Machine-learning estimates, not calculations

Within ML-estimated r²SCAN+rVV10, Fd-3m C(110) on P4/mmm TlAlF4(001) is found to have a work of separation of 0.36 J/m^2.

Within ML-estimated r²SCAN+rVV10, cubic CoGa (111) deposited on orthorhombic TaNi3 (010) is found to have a work of separation of 4.84 J/m^2.

Within ML-estimated r²SCAN+rVV10, P63/mmc Nb2GaC(0001) on P-421m AgYTe2(101) (remark: this method failed a lab check: work of separation) is found to have a work of separation of 2.18 J/m^2.

Within ML-estimated r²SCAN+rVV10, Fd-3m LiZn(100) on Fmmm Cs2P3(111) (remark: this method failed a lab check: work of separation) is found to have a work of separation of 0.44 J/m^2.

Within ML-estimated r²SCAN+rVV10, orthorhombic CuSbS2 (001) deposited on β-PbF2 (111) is found to have a work of separation of 0.36 J/m^2.

Within ML-estimated r²SCAN+rVV10, P63/mmc Ho(10-10) on R-3m B13C2(01-15) is found to have a work of separation of 4.21 J/m^2.

Within ML-estimated r²SCAN+rVV10, cubic LaZn (110) deposited on cubic Cs2PtCl6 (110) (remark: this method failed a lab check: work of separation) is found to have a work of separation of 1.5 J/m^2.

face-centered cubic Ag (111) deposited on hexagonal Y5Ge3 (0001) was studied in ML-estimated r²SCAN+rVV10, where its work of separation equals 1.93 J/m^2.

Within ML-estimated r²SCAN+rVV10, tetragonal CuBSe2 (110) deposited on trigonal CaMg2N2 (0001) is found to have a work of separation of 0.51 J/m^2.

tetragonal LuVO4 (100) deposited on wurtzite-stannite Cu2ZnSiS4 (010) was studied in ML-estimated r²SCAN+rVV10, where its work of separation equals 0.81 J/m^2.

Within ML-estimated r²SCAN+rVV10, P63/mmc V2AlC(0001) on R-3m Pt2Te3(0001) is found to have a work of separation of 2.29 J/m^2.

Within ML-estimated r²SCAN+rVV10, fluorite-type NiSi2 (111) deposited on orthorhombic CaAg (010) is found to have a work of separation of 1.85 J/m^2.

TaN (10-11) (P-6m2) deposited on tetragonal MgF2 (100) was studied in ML-estimated r²SCAN+rVV10 (remark: this method failed a lab check: work of separation), where its work of separation equals 1.23 J/m^2.

Within ML-estimated r²SCAN+rVV10, cubic CoSi2 (110) deposited on cubic CsBr (110) (remark: this method failed a lab check: work of separation) is found to have a work of separation of 0.45 J/m^2.

orthorhombic BaPd (010) deposited on cubic NbO (100) was studied in ML-estimated r²SCAN+rVV10, where its work of separation equals 1.07 J/m^2.

Within ML-estimated r²SCAN+rVV10, tetragonal TaMoN (001) deposited on orthorhombic Ca2Sn (100) (remark: this method failed a lab check: work of separation) is found to have a work of separation of 0.93 J/m^2.

β-W (100) deposited on tetragonal W5Si3 (100) was studied in ML-estimated r²SCAN+rVV10, where its work of separation equals 4.34 J/m^2.

Within ML-estimated r²SCAN+rVV10, AlB2-type YSi2 (10-11) deposited on hexagonal YGa2 (11-20) is found to have a work of separation of 1.68 J/m^2.

Rh (001) deposited on C49-type TiSi2 (111) was studied in ML-estimated r²SCAN+rVV10 (remark: this method has passed no lab check, and failed one on pairs that react), where its work of separation equals 4.94 J/m^2.

Within ML-estimated r²SCAN+rVV10, Cmcm ZrSi(010) on P63/mmc SrCuAs(10-10) (remark: this method failed a lab check: work of separation) is found to have a work of separation of 1.35 J/m^2.

orthorhombic La2TiO5 (001) deposited on tetragonal SnO (001) was studied in ML-estimated r²SCAN+rVV10, where its work of separation equals 0.46 J/m^2.

P63/mcm Mn5Ge3(10-10) on P21/m TaSe3(001) was studied in ML-estimated r²SCAN+rVV10, where its work of separation equals 1.01 J/m^2.

Within ML-estimated r²SCAN+rVV10, Immm RbO(001) on F-43m AlSb(100) is found to have a work of separation of 0.43 J/m^2.

Pm-3m ScAl3(110) on Pm-3m HoTl(100) was studied in ML-estimated r²SCAN+rVV10, where its work of separation equals 2.44 J/m^2.

tetragonal MoSi2 (101) deposited on bcc Na (100) was studied in ML-estimated r²SCAN+rVV10, where its work of separation equals 1.52 J/m^2.

rhombohedral Sb (01-15) deposited on cubic YZn (111) was studied in ML-estimated r²SCAN+rVV10, where its work of separation equals 2.51 J/m^2.

Within ML-estimated r²SCAN+rVV10, monoclinic CaGa4O7 (100) deposited on tetragonal InPS4 (100) is found to have a work of separation of 0.94 J/m^2.

Within ML-estimated r²SCAN+rVV10, orthorhombic Ni2Ge (001) deposited on tetragonal TiAl (101) is found to have a work of separation of 4.25 J/m^2.

Ba (110) deposited on RuSi (110) was studied in ML-estimated r²SCAN+rVV10 (remark: this method has passed no lab check, and failed one on pairs that react), where its work of separation equals 1.89 J/m^2.

Within ML-estimated r²SCAN+rVV10, orthorhombic TiGe2 (111) deposited on hexagonal Be (10-11) is found to have a work of separation of 2.09 J/m^2.

Within ML-estimated r²SCAN+rVV10, R32 Ni3S2(10-11) on P63/mmc Zn(0001) is found to have a work of separation of 1.06 J/m^2.

orthorhombic SrSn (001) deposited on hexagonal Mg (0001) was studied in ML-estimated r²SCAN+rVV10, where its work of separation equals 0.96 J/m^2.